Machine-learning estimates, not calculations

polar orthorhombic HfO2, complex of the W_Hf substitutional defect and the H_i defect at nearest-neighbour separation | ML-HSE06 (remark: shallow levels aren't counted) | transition level above valence band (+2/+1) 3.3 eV